Machine-learning estimates, not calculations

| Crystal | Method | W<sub>sep</sub> [J m-2] |
|---|---|---|
| P-3m1 Nd<sub>2</sub>O<sub>2</sub>Se(01-11) on top of P4mm PbTiO<sub>3</sub>(100) | ML-estimated r²SCAN+rVV10 | 1.57 |
| I4<sub>1</sub>/amd Mo<sub>2</sub>N(101) on top of Pm-3m YMg(100) | ML-estimated r²SCAN+rVV10 | 3.4 |
| I4/mcm AgAuF4(110) on F-43m BeTe(110) | ML-estimated r²SCAN+rVV10 | 0.82 |
| P6<sub>3</sub>/mcm Y<sub>5</sub>Ge<sub>3</sub>(10-10) on top of I4<sub>1</sub>/amd Sn(110) | ML-estimated r²SCAN+rVV10 | 2.16 |